Predictions of a model fitted to DFT for known or invented materials (not calculations).

formula; symmetry; system; method; remark; result
In0.1875Al0.0625Ga0.75As/In0.1875Al0.8125As0.625P0.375 on GaAs(001); -; -; ML-HSE06+SOC; this method failed a lab check; electron barrier from the first layer into the second 0.23 eV
In0.875Al0.125As/GaAs0.5Sb0.5 on InP(110); -; -; ML-HSE06+SOC; this method failed a lab check; hole barrier from the first layer into the second -0.30 eV
interface of AlSb0.1875As0.8125 with Ga0.8125In0.1875As, pseudomorphic on AlAs(001); -; -; ML-HSE06+SOC; this method failed a lab check; hole barrier from the first layer into the second -0.26 eV
Ac2Ba9Se12 (101); C2/m; from the bulk band edges; ML-HSE; -; ionization energy 5.03 eV
interface of InP with GaSb0.4375As0.5625, pseudomorphic on GaAs0.3125Sb0.6875(001); -; -; ML-HSE06+SOC; this method failed a lab check; electron barrier from the first layer into the second 0.03 eV
Ge2Mn3O8; P-6; -; ML-r2SCAN+U; -; predicted band gap 1.09 eV
melt-quenched amorphous Si–Sc–Mg–O (26.4 at.% Si, 4.6 at.% Sc, 4.6 at.% Mg and 64.3 at.% O); -; -; ML-r²SCAN; a learned potential made the glass; formation energy -3.00 eV/atom
CrCuScSe4; P2/m; -; ML-r²SCAN; -; bulk modulus 62 GPa
Ho3Pd4Pt3; C2/m; -; ML-r²SCAN; -; shear modulus 47.7 GPa
AlBa2O6Os (311); Fm-3m; from the bulk band edges; ML-r²SCAN; -; ionization energy 3.82 eV
Ga; Fm-3m; dilute Mg solute; ML-r²SCAN; -; heat of solution from its element -0.09 eV
Ba3Ni4O7; Immm; -; ML-r²SCAN; -; mean lattice thermal conductivity with one isotope of each element at 300 K by the Boltzmann equation in r2SCAN 3.4 W/(m K)